Surrogate-model predictions

Within surrogate HSE06, Zn on Ga's site next to interstitial Fe in zinc-blende GaAs (F-43m) is found to have a binding energy (positive if they attract) (Zn_Ga(-1) + Fe_i(+1) → Zn_Ga–Fe_i(0)) of 0.49 eV. A nearest-neighbor C$_\text{Zr}$–Co$_\text{i}$ pair in HZO (Pc, no. 7) (chemically ordered alloy) was studied in surrogate HSE06, where its binding energy (positive if they attract) (C_Zr(0) + Co_i(+3) → C_Zr–Co_i(+3)) equals 1.98 eV. Within surrogate HSE06, a nearest-neighbor C$_\text{O}$–Te$_\text{O}$ pair in α-quartz silica is found to have a binding energy (positive if they attract) (C_O(-1) + Te_O(0) → C_O–Te_O(-1)) of 1.43 eV. Within ML-HSE06, a nearest-neighbor Br$_\text{N}$–Ca$_\text{Al}$ pair in aluminum nitride is found to have a binding energy (positive if they attract) (Fermi level at mid-gap) of 1.4 eV. Interstitial Co next to interstitial H in bixbyite In2O3 (Ia-3) was studied in ML-HSE06, where its binding energy (positive if they attract) (Fermi level at the conduction band's bottom) equals -0.18 eV. Within ML-estimated HSE06, a nearest-neighbor Se$_\text{O}$–Y$_\text{Ti}$ pair in rutile titanium dioxide is found to have a binding energy (positive if they attract) (Se_O(+4) + Y_Ti(+1) → Se_O–Y_Ti(+5)) of 0.58 eV. A nearest-neighbor F$_\text{O}$–Sr$_\text{Al}$ pair in alpha-alumina was studied in surrogate HSE06, where its binding energy (positive if they attract) (F_O(-1) + Sr_Al(-1) → F_O–Sr_Al(-2)) equals 0.94 eV. Within surrogate HSE06, interstitial Cl next to interstitial Cl in diamond-cubic Ge (Fd-3m) is found to have a binding energy (positive if they attract) (Fermi level at mid-gap) of 0.52 eV.